| Formula | Theory | Work per unit area to rigidly separate the interface [J/m2] |
|---|---|---|
| single-layer GaTe in contact with Pb (111) | ML-r2SCAN+rVV10 | 0.33 |
| monolayer HfS2 on Tl(0001) | ML-r2SCAN+rVV10 | 0.56 |
| single-layer MoSSe (S side down) in contact with Sb (0001) | ML-r2SCAN+rVV10 | 0.26 |
| single-layer α-In2Se3 (octahedral In down) in contact with Al (100) | ML-r2SCAN+rVV10 | 4.03 |
| monolayer BiOCl on Pd(111) | ML-r2SCAN+rVV10 | 0.61 |
| single-layer GaS in contact with ZrTe2 | ML-r2SCAN+rVV10 | 0.23 |
| single-layer MoSi2N4 in contact with Al (111) | ML-r2SCAN+rVV10 | 0.32 |
| single-layer PdSe2 in contact with VN (100) | ML-r2SCAN+rVV10 | 0.94 |
| single-layer SnO in contact with RhTe2 | ML-r2SCAN+rVV10 | 0.33 |
| single-layer Sb2Te3 in contact with Pt3Sn (111) | ML-r2SCAN+rVV10 | 1.30 |
| single-layer GeS in contact with Pb (110) | ML-r2SCAN+rVV10 | 0.48 |
| monolayer WSSe (Se side down) on Os(0001) | ML-r2SCAN+rVV10 | 1.15 |
| single-layer PtS2 in contact with NiAl (110) | ML-r2SCAN+rVV10 | 1.35 |
| single-layer BiOI in contact with Td-WTe2 | ML-r2SCAN+rVV10 | 0.21 |
| monolayer PdSe2 on HfN(100) | ML-r2SCAN+rVV10 | 3.71 |
| monolayer Bi2Te3 on Co(10-10) | ML-r2SCAN+rVV10 | 2.18 |
| single-layer HfS2 in contact with Zn (10-10) | ML-r2SCAN+rVV10 | 0.43 |
| single-layer PdSe2 in contact with TiS2 | ML-r2SCAN+rVV10 | 0.28 |
| single-layer GaTe in contact with ZrN (100) | ML-r2SCAN+rVV10 | 1.00 |
| single-layer PbI2 in contact with In (001) | ML-r2SCAN+rVV10 | 0.24 |
| single-layer ZrNCl in contact with TiN (100) | ML-r2SCAN+rVV10 | 0.80 |
| single-layer GaSe in contact with NiTe2 | ML-r2SCAN+rVV10 | 0.26 |
| single-layer HfSe2 in contact with RuAl (110) | ML-r2SCAN+rVV10 | 1.21 |
| single-layer HfSe2 in contact with VS2 | ML-r2SCAN+rVV10 | 0.27 |
| single-layer α-In2Se3 (octahedral In down) in contact with Co (10-10) | ML-r2SCAN+rVV10 | 3.11 |
| single-layer arsenene in contact with CoSi2 (110) | ML-r2SCAN+rVV10 | 1.34 |
| single-layer Bi2Te3 in contact with Fe (100) | ML-r2SCAN+rVV10 | 2.60 |
| single-layer h-BN in contact with As (0001) | ML-r2SCAN+rVV10 | 0.24 |
| single-layer MoS2 in contact with PtTe | ML-r2SCAN+rVV10 | 0.33 |
| monolayer MoSSe (Se side down) on Pb(111) | ML-r2SCAN+rVV10 | 0.42 |
| single-layer MoS2 in contact with Sb (0001) | ML-r2SCAN+rVV10 | 0.26 |
| monolayer InSe on Re(10-10) | ML-r2SCAN+rVV10 | 4.04 |